# ML estimates

ML-r2SCAN gives Zr$_5$TiAl$_3$ (P6$_3$/mcm, no. 193) a bare Drude plasma energy of 2.85 eV.

ML-r2SCAN predicts that Y$_6$Cr$_9$Co$_{19}$Ni$_{36}$ (P$\bar{3}$m1, no. 164) has a bare Drude plasma energy of 2.26 eV.

ML-r2SCAN predicts that RuK3Zn4 (R-3m) has a bare Drude plasma energy of 2.91 eV.

ML-r2SCAN predicts that TmTl$_3$ (Pm$\bar{3}$m, no. 221) has a bare Drude plasma energy of 6.98 eV.

ML-r2SCAN predicts that SrIrAuZn (Pmmm) has a bare Drude plasma energy of 4.44 eV.

ML-r2SCAN gives CrNi$_2$Ir (Pmmn, no. 59) a bare Drude plasma energy of 3.10 eV.

ML-r2SCAN gives Ru$_3$IrPd$_4$ (Pmmm, no. 47) a bare Drude plasma energy of 5.73 eV.

ML-r2SCAN gives Mn$_3$Co$_9$Si$_4$As$_4$ (Pmm2, no. 25) a bare Drude plasma energy of 3.13 eV.

ML-r2SCAN predicts that Sr$_9$Hf$_3$Sc$_4$Ga$_{14}$ (P2/c, no. 13) has a bare Drude plasma energy of 1.82 eV.

ML-r2SCAN gives Ca$_2$SiZn$_3$ (Cmmm, no. 65) a bare Drude plasma energy of 4.20 eV.

ML-r2SCAN predicts that La$_4$Np$_4$Bi$_3$Sb$_3$S$_2$ (R$\bar{3}$m, no. 166) has a bare Drude plasma energy of 1.73 eV.

ML-r2SCAN gives YMo$_2$Ge$_2$C (P4/mmm, no. 123) a bare Drude plasma energy of 3.86 eV.

ML-r2SCAN gives WMo2Cr3 (Cmmm) a bare Drude plasma energy of 6.02 eV.

ML-r2SCAN predicts that Y5Ni2Au (I4/mcm) has a bare Drude plasma energy of 2.13 eV.

ML-r2SCAN+rVV10 predicts that SrBi (P63/mmc) has a bare Drude plasma energy of 4.60 eV.

ML-r2SCAN gives ReOsGaGe2 (I4mm) a bare Drude plasma energy of 2.13 eV.